Crystal	Space group	System	Method	Remark	Result
a-Si0.56Mg0.44O0.78N0.52	-	-	ML-DFT-HSE06	a learned potential made the glass	estimated energy gap including band tails 4.10 eV
Mn2SnTe2	Pnma	(001) surface	ML-r²SCAN+D4	-	γ_surf 0.30 J/m^2
V2SiC	P6_3/mmc	-	ML-DFT-r2SCAN	-	estimated bandgap 0.00 eV
double-layer LiScBr4	-	-	ML-r²SCAN+rVV10	this method failed a lab check	W_sep 0.194 J/m^2
Co53Nb23Ti16Ta8 amorphous alloy	-	-	ML-DFT-r2SCAN	a learned potential made the glass	mass density 8.99 g/cm3
a-Si0.6Pr0.4O1.8/3C-SiC interface	-	-	ML-r²SCAN with hybrid band edges	a learned potential made the glass; this method failed a lab check; 4f levels left out	electron injection barrier 3.32 eV
strontium magnesium molybdenum sulfide SrMgMo6S8	P1	-	ML-DFT-HSE06	-	optical dielectric constant 9.5
Sn2Hf3GeAs6	Cmcm	-	ML-DFT-r2SCAN	-	G 51 GPa
hafnium tantalum niobium carbide Hf4Ta3Nb3C8	P6_3/mmc	(0001) facet	ML-DFT-r2SCAN	-	E_ads(H) from r2SCAN -1.34 eV
SnCa5SrNaP5	C2/c	temperature: 300	ML-r²SCAN+rVV10	-	κL (avg., isotopically pure, 300 K, r2SCAN-BTE) 1.62 W/m-K
MgRh2Zn	P4/mmm	(211) surface	ML-DFT-r2SCAN	-	electron work function 4.16 eV
a-C53Ti25H22 (mass density 2.325 g cm⁻³)	-	-	ML-r²SCAN+rVV10	a learned potential made the glass	Young's modulus of elasticity 217 GPa
ZrO2(001) (baddeleyite type)–Zr(0001) interface	-	-	ML-r²SCAN+rVV10	this method failed a lab check	ideal work of separation 2.66 J/m^2
Na2O(111)/Ba2ZrS4(001) heterojunction	-	-	ML-r²SCAN+rVV10 with HSE06 band edges	-	valence-band edge of the film above that of the substrate -0.18 eV
In0.5625Al0.4375As0.9375P0.0625/MgS0.375Se0.625 on GaAs(001)	-	-	ML-HSE06 with spin–orbit coupling	this method failed a lab check	valence-band edge of the first layer above that of the second layer 1.91 eV
copper containing dissolved titanium at 500 kelvin	-	-	ML-DFT-r2SCAN	-	ΔG_seg at grain boundaries -0.45 eV